ML estimates for possibly hypothetical materials (not simulated directly).

Compound	Symmetry	Case	Functional	Remark	Result
rhombohedral K6HgAs2Se	R-3m	-	ML-G0W0 with spin-orbit coupling	-	predicted band gap 2.04 eV
AgSr on amorphous ZrO2	-	-	ML-DFT-r2SCAN	a learned potential made the glass; this method failed a lab check	effective work function of the metal on the dielectric 3.54 eV
amorphous 63BaO-37ZnO (mol%)	-	-	ML-r2SCAN with HSE06's shift	a learned potential made the glass; this method failed a lab check	predicted Tauc band gap 3.37 eV
BeSb/ZrO2 gate stack	-	-	ML-DFT-r2SCAN	a learned potential made the glass; this method failed a lab check	effective work function of the metal on the dielectric 3.79 eV
Mo5Si3(110) [I4/mcm] on Ca4Bi2O(001) [I4/mmm]	-	-	ML-r2SCAN+rVV10 with HSE06 band edges	this method failed a lab check	Schottky barrier height for electrons 0.56 eV
monoclinic Fe8Bi2Ge	C2/m	(40-1)-oriented surface	ML-DFT-r2SCAN	-	workfunction 4.22 eV
Co68Ti24Ni8 glass	-	-	ML-DFT-r2SCAN	a learned potential made the glass; the modulus is about 15% above a fully relaxed glass's	Young's modulus E 147 GPa
Y2Mg2GeO7	P-421m	(101) surface, from the bulk band edges	ML-DFT-r2SCAN	-	valence band maximum below the vacuum level 6.40 eV
MgCd3Se4	Pmn21	neutral Se vacancy, Se-rich	ML-r2SCAN+rVV10	-	E_form 3.11 eV
TaMoN contact to GaP(110)	-	-	ML-r2SCAN with HSE06 band edges	this method failed a lab check	Schottky barrier height for electrons 1.17 eV
CaMgInSiSb	P3m1	-	ML-DFT-r2SCAN	-	CBM effective mass 0.37 m_0
amorphous Al45Sb42Mg13 oxide	-	-	ML-DFT-r2SCAN	a learned potential made the glass	ΔE_form -2.50 eV/atom
monoclinic Sm2IrSc	P21/m	(100)-oriented surface	ML-DFT-r2SCAN	-	specific surface energy 0.90 J/m2
GeO2(100) [P42/mnm]/ZnS(110) [F-43m]	-	-	ML-r2SCAN+rVV10 with HSE06 band edges	-	valence-band offset (GeO2 minus ZnS) -2.57 eV
cubic Be3Fe6Co2Ag	I-43m	(310)-oriented surface	ML-DFT-r2SCAN	-	workfunction 4.23 eV
BaZrSe3	P63	-	ML-r2SCAN and r2SCAN+rVV10	-	static dielectric constant ε0 30.4
tetragonal InSn2	I4/mmm	(001)-oriented surface	ML-DFT-r2SCAN	-	workfunction 4.15 eV
amorphous 55.9ZrO2-36.6SiO2-7.5Ta2O5 (mol%)	-	-	ML-r2SCAN+rVV10	a learned potential made the glass	Young's modulus E 98 GPa
rhombohedral CaZrAs2	R-3m	-	ML-DFT-HSE06	-	predicted band gap 0.00 eV
CsPb26HSe26	Fm-3m	-	ML-DFT-r2SCAN	-	predicted band gap 0.74 eV
Sc3GeZn12	P4/mmm	-	ML-DFT-r2SCAN	-	plasma frequency 5.18 eV
LaAsTe(101) [Pnma]/PbSe(100) [Fm-3m]	-	-	ML-r2SCAN+rVV10 with HSE06 band edges	-	valence-band offset (LaAsTe minus PbSe) 0.18 eV
monoclinic AsSbVO5	C2/c	-	ML-DFT-HSE06	-	predicted band gap 2.21 eV
CuAl2 contact to SiGe(110)	-	-	ML-DFT-r2SCAN	-	interface energy 1.00 J/m2